Br₁₃Cd₂H₄Sb [P4₃22, #95] was studied in ML-r2SCAN meta-GGA, where its me* in the ab plane equals 0.88 m0. AsCdCeO [P4/nmm, #129] was studied in ML-r2SCAN meta-GGA, where its me* in the ab plane equals 1.16 m0. Cu₂HgO₆Ra₂Sr [P4/mmm, #123] was studied in ML-r2SCAN meta-GGA, where its me* in the ab plane equals 0.55 m0. Within ML-r2SCAN+rVV10, BiK₂Mg₂Sb [P4mm, #99] is found to have a me* in the ab plane of 0.153 m0. Cs₃La₉N₂Nb₆O₁₄S₂₁ [P4/mmm, #123] was studied in ML-r2SCAN meta-GGA, where its me* in the ab plane equals 1.82 m0. Within ML-r2SCAN+rVV10, BiHgISr [R-3m, #166] is found to have a me* in the ab plane of 0.085 m0. Within ML-r2SCAN+rVV10, AgBrCl2 [R-3m] is found to have a me* in the ab plane of 1.02 m0. AsBiSe₂Te [R3m, #160] was studied in ML-r2SCAN+rVV10, where its me* in the ab plane equals 0.113 m0. Within ML-r2SCAN meta-GGA, IrKO₂ [R-3m, #166] is found to have a me* in the ab plane of 1.06 m0. CsCu₉Rb₂Se₆ [R3, #146] was studied in ML-r2SCAN+rVV10, where its me* in the ab plane equals 0.34 m0. Within ML-r2SCAN meta-GGA, Cd₂O₆PbZr [R3, #146] is found to have a me* in the ab plane of 0.35 m0. B₂Ba₃MoO₉ [P-3m1, #164] was studied in ML-r2SCAN meta-GGA, where its me* in the ab plane equals 2.58 m0. Al₂Br₈CsLi [R-3c, #167] was studied in ML-r2SCAN+rVV10, where its me* in the ab plane equals 0.38 m0. Al₂BaGe₂O₈ [P-3, #147] was studied in ML-r2SCAN meta-GGA, where its me* in the ab plane equals 0.47 m0. BaCs₂Np₂O₇ [I4/mmm, #139] was studied in ML-r2SCAN meta-GGA, where its me* in the ab plane equals 3.1 m0. Cs₂F₄Sn [I4/mmm, #139] was studied in ML-r2SCAN meta-GGA, where its me* in the ab plane equals 0.43 m0. Within ML-r2SCAN+rVV10, CsRb3H4 [I4/mmm] is found to have a me* in the ab plane of 0.50 m0. AlCaGaS₄ [I-4, #82] was studied in ML-r2SCAN+rVV10, where its me* in the ab plane equals 0.81 m0. CsKGa2Cl8 [R-3] was studied in ML-r2SCAN+rVV10, where its me* in the ab plane equals 0.55 m0. Within ML-r2SCAN meta-GGA, CeMo₃O₁₂Rb₂ [R-3m, #166] is found to have a me* in the ab plane of 14.6 m0. KPuSe₂ [R-3m, #166] was studied in ML-r2SCAN+rVV10, where its me* in the ab plane equals 7.2 m0. Within ML-r2SCAN+U, Ba₃Fe₂O₉S [P-3m1, #164] is found to have a me* in the ab plane of 2.56 m0. Within ML-r2SCAN meta-GGA, As₄Mg₄O₁₉SiSr₃ [P6₃mc, #186] is found to have a me* in the ab plane of 0.45 m0. Cl₄Cs₂F₂Ti [I4/mmm, #139] was studied in ML-r2SCAN+rVV10, where its me* in the ab plane equals 6.8 m0.